Output of a DFT surrogate for real and hypothetical materials

CePbBe2O6 (R-3, #148) / ML-DFT-HSE06 / low-frequency dielectric constant 19.3
ordered Sn0.8Ge0.2Te0.8Se0.1S0.1 (R3m, #160) / ML-HSEsol / low-frequency dielectric constant 135
Sn22GdSbO48 (Cm, #8) / ML-DFT-r2SCAN / low-frequency dielectric constant 11.7
Rb2InAlSe4 (I-4) / ML-r2SCAN and r2SCAN+rVV10 / low-frequency dielectric constant 8.5
ReBa2NaO6 (Fm-3m, #225) / ML-DFT-r2SCAN / low-frequency dielectric constant 20.2
MgSrO2 (I-42d, #122) / ML-DFT-r2SCAN / low-frequency dielectric constant 11.2
NaLuSn2GeO8 (Pnma) / ML-DFT-r2SCAN / low-frequency dielectric constant 12.9
anticotunnite Li2O / ML-DFT-r2SCAN / low-frequency dielectric constant 13.9
Ca4ScAs4Rh3O20 (C2/c, #15) / ML-DFT-r2SCAN / low-frequency dielectric constant 12.5
ordered AgIn0.5Ga0.5Se2 (I-4, #82) / ML-r2SCAN and r2SCAN+rVV10 / low-frequency dielectric constant 10.9
ordered Mg0.75Zn0.25Te (P-4m2, #115) / ML-r2SCAN+rVV10 / low-frequency dielectric constant 8.0
Na2SO4 (P21/c, #14) / ML-DFT-HSE06 / low-frequency dielectric constant 6.17
MnY4N5 (C2/m, #12) / ML-DFT-r2SCAN / low-frequency dielectric constant 39.6
MgW6O13 (R-3) / ML-DFT-r2SCAN / low-frequency dielectric constant 13.3
AlGaMgS4 (Pnma, #62) / ML-r2SCANh / low-frequency dielectric constant 8.9
GaZnON (Pmc21, #26) / ML-DFT-r2SCAN / low-frequency dielectric constant 9.9
Al4FeO7 (Cmcm, #63) / ML-r2SCAN+U and HSE06 / low-frequency dielectric constant 7.0
ordered Ba4Ru3Se7.5S2.5 (P21, #4) / ML-PBEsol+U / low-frequency dielectric constant 19.0
Sc3La3Se6SO2 (P4mm, #99) / ML-DFT-r2SCAN / low-frequency dielectric constant 23.7
CaNi2V2O8 (R-3, #148) / ML-r2SCAN+U, with HSE06's ε∞ / low-frequency dielectric constant 12.9
MoNi2SrN4 (Pmn21, #31) / ML-DFT-r2SCAN / low-frequency dielectric constant 14.9
Y(ZrO3)F (P21/m) / ML-DFT-r2SCAN / low-frequency dielectric constant 15.0
InAlMg3Rb2Te6 (P1, #1) / ML-r2SCAN+rVV10 / low-frequency dielectric constant 11.1
Er2ZnS2O14Te2 (P-1, #2) / ML-DFT-r2SCAN / low-frequency dielectric constant 9.5
Pd4BiY3O14 (R-3m, #166) / ML-PBEsol+U / low-frequency dielectric constant 20.8
ordered Mg0.5Zn4.5InTe6 (R3m, #160) / ML-DFT-r2SCAN / low-frequency dielectric constant 12.2
Hf6Rb2O13 (C2/m, #12) / ML-r2SCANh / low-frequency dielectric constant 13.5
CuV2O6 (P-1) / ML-r2SCAN+U and HSE06 / low-frequency dielectric constant 11.0
V2AgKTe2O12 (Cc, #9) / ML-r2SCAN+U / low-frequency dielectric constant 20.8
Ca3Sn3Se4S2 (R32) / ML-r2SCAN and r2SCAN+rVV10 / low-frequency dielectric constant 65.5
PbMg4Sr3F16 (Pmmn, #59) / ML-DFT-r2SCAN / low-frequency dielectric constant 11.3
ZnPdBr6 (C2/m) / ML-r2SCAN and r2SCAN+rVV10 / low-frequency dielectric constant 11.2